Task: estimate the ML-r2SCAN+rVV10 result for AgTeO2F (No. 11).
Answer: valence-band hole effective mass 2.8 m_e

Task: estimate the ML-r2SCAN+U result for MnUO4 (No. 166).
Answer: valence-band hole effective mass 2.2 m_e

Q: What does ML-DFT-r2SCAN give for V2SnBaO8 (No. 15)?
A: The valence-band hole effective mass is 4 m_e.

Q: What does ML-HSE06 with spin-orbit coupling where it matters, averaged at 300 K, over all directions give for Ca2BeTe3 (No. 119) (carriers: both)?
A: The HSE06 mean hole effective mass m_h* is 0.6 m_e.